# Output of a DFT surrogate for possibly hypothetical materials (not calculations)

We ran ML-r²SCAN with HSE06 band edges on Se on S's site in MgZn2BeS4 (space group P-4m2) (in the growth that favours it most) (remark: further charges may be stable) and found that its defect formation enthalpy with the Fermi energy at midgap is 0.09 eV.
We ran an ML model of the study of a defect (r²SCAN, against HSE06's band edges) on the H_i defect in ScGa3O6 (space group #8) (remark: further charges may be stable) and found that its E_form (mid-gap Fermi level, growth conditions favoring the defect) is -0.05 eV.
We ran ML-r²SCAN with HSE06 band edges on the O_i defect in Ag2SeO3 (silver selenite) (space group #14) (in the growth regime where the defect forms most readily) (remark: further charges may be stable) and found that its defect formation enthalpy with the Fermi energy at midgap is 0.97 eV.
We ran ML-r²SCAN with HSE06 band edges on the Cl_O defect in ScAsO4 (scandium arsenate) (space group #141) (in the growth regime where the defect forms most readily) (remark: further charges may be stable) and found that its defect formation enthalpy with the Fermi energy at midgap is 2.68 eV.
We ran ML-r²SCAN+rVV10 with HSE06 band edges on the Mg_Y defect in YBiSe3 (space group #11) (in the growth regime where the defect forms most readily) (remark: further charges may be stable) and found that its defect formation enthalpy with the Fermi energy at midgap is 0.24 eV.
We ran an ML model of the study of a defect (r²SCAN, against HSE06's band edges) on the Si_Ge defect in Ti3GeO8 (space group #21) (remark: further charges may be stable) and found that its E_form (mid-gap Fermi level, growth conditions favoring the defect) is 0.62 eV.
We ran an ML model of the study of a defect (r²SCAN, against HSE06's band edges, with one trapped carrier's self-interaction removed) on the N_O defect in MgAu2HfO4 (space group #60) (remark: further charges may be stable) and found that its E_form (mid-gap Fermi level, growth conditions favoring the defect) is 3.84 eV.
When the Cr_Ga defect in GaN (gallium nitride) (space group #186) (in the growth regime where the defect forms most readily) is calculated with ML-r²SCAN with HSE06 band edges (remark: further charges may be stable), the defect formation enthalpy with the Fermi energy at midgap is 0.95 eV.
We ran an ML model of the study of a defect (r²SCAN, against HSE06's band edges) on the Cu_i defect in ZnO (zinc oxide) (space group #225) (remark: further charges may be stable) and found that its E_form (mid-gap Fermi level, growth conditions favoring the defect) is 2.89 eV.
When the H_i defect in SnV4S8 (space group #216) is calculated with an ML model of the study of a defect (r²SCAN+rVV10, against HSE06's band edges) (remark: further charges may be stable), the E_form (mid-gap Fermi level, growth conditions favoring the defect) is 1.06 eV.
When the Se_i defect in Mg2Ti3O8 (space group #186) is calculated with an ML model of the study of a defect (r²SCAN, against HSE06's band edges) (remark: further charges may be stable), the E_form (mid-gap Fermi level, growth conditions favoring the defect) is 0.70 eV.
When the O_Cl defect in Rb2OSeCl4 (space group #63) (in the growth regime where the defect forms most readily) is calculated with ML-r²SCAN+rVV10 with HSE06 band edges (remark: further charges may be stable), the defect formation enthalpy with the Fermi energy at midgap is 1.38 eV.
We ran ML-r²SCAN with HSE06 band edges on the H_i defect in chalcopyrite BeGeN2 (in the growth regime where the defect forms most readily) (remark: further charges may be stable) and found that its defect formation enthalpy with the Fermi energy at midgap is 2.05 eV.
We ran an ML model of the study of a defect (r²SCAN, against HSE06's band edges, with one trapped carrier's self-interaction removed) on the Ag_Te defect in ordered GeTe0.5Se0.5 (space group #26) (remark: further charges may be stable) and found that its E_form (mid-gap Fermi level, growth conditions favoring the defect) is 0.84 eV.
When the v_Rb defect in Rb2AgNbSe4 (space group #70) (in the growth regime where the defect forms most readily) is calculated with ML-r²SCAN+rVV10 with HSE06 band edges (remark: further charges may be stable), the defect formation enthalpy with the Fermi energy at midgap is 0.35 eV.
When the v_Se defect in AsInSe3 (space group #176) (in the growth regime where the defect forms most readily) is calculated with ML-r²SCAN+rVV10 with HSE06 band edges (remark: further charges may be stable), the defect formation enthalpy with the Fermi energy at midgap is 1.11 eV.
We ran ML-r²SCAN+rVV10 with HSE06 band edges on the Fe_Cu defect in Li3Cu2Al5S10 (space group #25) (in the growth regime where the defect forms most readily) (remark: further charges may be stable) and found that its defect formation enthalpy with the Fermi energy at midgap is 0.68 eV.
We ran ML-r²SCAN+rVV10 with HSE06 band edges on the In_i defect in cesium bismuth bromide perovskite (in the growth regime where the defect forms most readily) (remark: further charges may be stable) and found that its defect formation enthalpy with the Fermi energy at midgap is 1.25 eV.
When Pd on In's site in InGaP2 (space group P-4m2) (in the growth that favours it most) is calculated with ML-r²SCAN with HSE06 band edges (remark: further charges may be stable), the defect formation enthalpy with the Fermi energy at midgap is 2.02 eV.
When the Nb_U defect in Rb4U3O8(AsO4)2 (space group #11) (in the growth regime where the defect forms most readily) is calculated with ML-r²SCAN with HSE06 band edges (remark: further charges may be stable), the defect formation enthalpy with the Fermi energy at midgap is 1.96 eV.
We ran an ML model of the study of a defect (r²SCAN, against HSE06's band edges, with one trapped carrier's self-interaction removed) on the B_Al defect in ordered AlSb0.125As0.875 (space group #216) (remark: further charges may be stable) and found that its E_form (mid-gap Fermi level, growth conditions favoring the defect) is 1.64 eV.
We ran ML-r²SCAN with HSE06 band edges on the La_Sr defect in Sr4Ta2O9 (space group #176) (in the growth regime where the defect forms most readily) (remark: further charges may be stable) and found that its defect formation enthalpy with the Fermi energy at midgap is -1.27 eV.
We ran ML-r²SCAN with HSE06 band edges on the Va_Zn defect in Zn3V2O8 (zinc orthovanadate) (space group #166) (in the growth regime where the defect forms most readily) (remark: further charges may be stable) and found that its defect formation enthalpy with the Fermi energy at midgap is 1.60 eV.
We ran ML-r²SCAN with HSE06 band edges on the As_P defect in Ba3Ge2P4 (space group #15) (in the growth regime where the defect forms most readily) (remark: further charges may be stable) and found that its defect formation enthalpy with the Fermi energy at midgap is 0.06 eV.
When the Ge_Al defect in AlSb (aluminum antimonide) (space group #186) is calculated with an ML model of the study of a defect (r²SCAN, against HSE06's band edges) (remark: further charges may be stable), the E_form (mid-gap Fermi level, growth conditions favoring the defect) is 0.86 eV.
When the Al_Ge defect in ordered GeSe0.25S0.75 (space group #2) (in the growth regime where the defect forms most readily) is calculated with ML-r²SCAN+rVV10 with HSE06 band edges (remark: further charges may be stable), the defect formation enthalpy with the Fermi energy at midgap is 1.65 eV.
We ran ML-r²SCAN with HSE06 band edges on the v_Sc defect in LaScO3 (lanthanum scandate) (space group #12) (in the growth regime where the defect forms most readily) (remark: further charges may be stable) and found that its defect formation enthalpy with the Fermi energy at midgap is 0.88 eV.
When the Cl_S defect in RbPt2S3 (space group #166) (in the growth regime where the defect forms most readily) is calculated with ML-r²SCAN with HSE06 band edges (remark: further charges may be stable), the defect formation enthalpy with the Fermi energy at midgap is 2.11 eV.
When the S_F defect in C12H22F3OP (space group #9) (in the growth regime where the defect forms most readily) is calculated with ML-r²SCAN+rVV10 with HSE06 band edges (remark: further charges may be stable), the defect formation enthalpy with the Fermi energy at midgap is 1.51 eV.
We ran ML-r²SCAN with HSE06 band edges on the H_i defect in SrCu2O2 (space group #141) (in the growth regime where the defect forms most readily) (remark: further charges may be stable) and found that its defect formation enthalpy with the Fermi energy at midgap is 2.07 eV.
We ran an ML model of the study of a defect (r²SCAN, against HSE06's band edges, with one trapped carrier's self-interaction removed) on Li on Sr's site in Sr2AcTaN4 (space group Pmn21) (remark: further charges may be stable) and found that its E_form (mid-gap Fermi level, growth conditions favoring the defect) is 1.41 eV.
When the v_B defect in InB3P4 (space group #121) (in the growth regime where the defect forms most readily) is calculated with ML-r²SCAN with HSE06 band edges (remark: further charges may be stable), the defect formation enthalpy with the Fermi energy at midgap is 2.51 eV.